* BaLaLiSe3 in Cmcm, (001) slab: ML-DFT (r2SCAN) predicted Eg,surf 1.94 eV
* Ba4Ru2O9 in P21/c, (100) surface: ML-DFT (r2SCAN) predicted Eg,surf 1.23 eV
* NpO6Ra2Sr in P21/c, (001) slab: ML-r2SCAN+U predicted Eg,surf 2.08 eV
* LiO in P21/c, (111) surface: ML-DFT (r2SCAN) predicted Eg,surf 2.77 eV
* GaS7Sm3Zn in P63, (10-10) slab: ML-DFT (r2SCAN) (remark: 4f levels left out) predicted Eg,surf 2.38 eV
* Ba3AsPSe7 in Fmm2, (100) surface: ML-r2SCAN+rVV10 predicted Eg,surf 1.32 eV
* Ac4AsGa2N5 in C2/c, (10-1) slab: ML-DFT (r2SCAN) predicted Eg,surf 0.90 eV
* NiO14S2Te2Y2 in P-1, (010) slab: ML-DFT (r2SCAN) predicted Eg,surf 3.60 eV
* RhBO3 in R-3c, (01-18) surface: ML-r2SCAN+U predicted Eg,surf 0.56 eV
* C20H24I2O14Rb2 in P-1, (001) slab: ML-r2SCAN+rVV10 predicted Eg,surf 3.59 eV
* HgI4Li2 in I-4, (001) slab: ML-r2SCAN+rVV10 predicted Eg,surf 2.26 eV
* SrNi2(AsO4)2 in R-3, (0001) surface: ML-r2SCAN+U predicted Eg,surf 3.64 eV
* Cr3LiO8 in C2/m, (10-1) slab: ML-r2SCAN+U predicted Eg,surf 1.67 eV
* InO3Rh in R-3c, (10-14) slab: ML-DFT (r2SCAN) predicted Eg,surf 0.29 eV
* Ca4Ga4Se12Sn in Aea2, (100) slab: ML-r2SCAN+rVV10 predicted Eg,surf 1.70 eV
* GdTaO4 in C2/c, (010) surface: ML-DFT (r2SCAN) predicted Eg,surf 4.58 eV